At the ML-r2SCAN+rVV10 level, Cu16H20MnPb8O6 (space group P-1, triclinic) shows a hole effective mass mh* of 3.6 m₀.
At the ML-r2SCAN level, Y2Sr2Se5 (space group Cmcm, orthorhombic) shows a hole effective mass mh* of 0.79 m₀.
At the ML-r2SCAN+U level, YAcRb6F12 (space group P21/c, monoclinic) shows a hole effective mass mh* of 23.1 m₀.
According to ML-r2SCAN+rVV10, C14H14N4 (space group P-1, triclinic) has a hole effective mass mh* of 6.2 m₀.
According to ML-r2SCAN+U, SrVGa2O8 (space group C2, monoclinic) has a hole effective mass mh* of 9.9 m₀.
According to ML-r2SCAN+rVV10, YAg3Cl6 (space group R-3) has a hole effective mass mh* of 3.7 m₀.
At the ML-r2SCAN+rVV10 level, CdRbI3 (space group P63/mmc, hexagonal) shows a hole effective mass mh* of 1.20 m₀.
At the ML-r2SCAN level, UCuBa2O6 (space group I4/mmm, tetragonal) shows a hole effective mass mh* of 1.86 m₀.
According to ML-r2SCAN+U, Fe4Hf2Se3O12F14 (space group R32, rhombohedral) has a hole effective mass mh* of 9.2 m₀.
According to ML-r2SCAN+U, VMoF8 (space group P-1) has a hole effective mass mh* of 12.2 m₀.
At the ML-r2SCAN+rVV10 level, ErSeCl (space group P-1, triclinic) shows a hole effective mass mh* of 0.83 m₀.
At the ML-r2SCAN level, V2LiRbO6 (space group C2/c, monoclinic) shows a hole effective mass mh* of 9.2 m₀.
At the ML-r2SCAN+rVV10 level, Ba4P2ClF (space group R-3m) shows a hole effective mass mh* of 4.0 m₀.
According to ML-r2SCAN, SnCdAg2SeS3 (space group Cm, monoclinic) has a hole effective mass mh* of 0.77 m₀.
According to ML-r2SCAN+rVV10, C12OCl10 (space group P-1) has a hole effective mass mh* of 6.9 m₀.
At the ML-r2SCAN+rVV10 level, AlHTe (space group P3m1) shows a hole effective mass mh* of 0.74 m₀.
At the ML-r2SCAN+rVV10 level, In4Tl3RbCs2Cl18 (space group P-1, triclinic) shows a hole effective mass mh* of 7.0 m₀.
At the ML-r2SCAN level, AgZn2AlTeS3 (space group Pmn21) shows a hole effective mass mh* of 0.95 m₀.
According to ML-r2SCAN+rVV10, RbInS3 (space group Cmc21, orthorhombic) has a hole effective mass mh* of 1.85 m₀.
At the ML-r2SCAN level, Sc2BiNpO6 (space group Fm-3m) shows a hole effective mass mh* of 14.0 m₀.
According to ML-r2SCAN, CsP2BrO8 (space group I41md) has a hole effective mass mh* of 4.6 m₀.
At the ML-r2SCAN+rVV10 level, CaCs6Br8 (space group Fm-3m, cubic) shows a hole effective mass mh* of 6.8 m₀.
According to ML-r2SCAN+rVV10, without spin-orbit coupling, averaged at 300 K, over all directions, MgHgS2 (space group P3m1) has an average effective mass of holes of 1.11 m₀.
At the ML-r2SCAN+U+rVV10 level, PdFeBr6 (space group C2/c, monoclinic) shows a hole effective mass mh* of 4.5 m₀.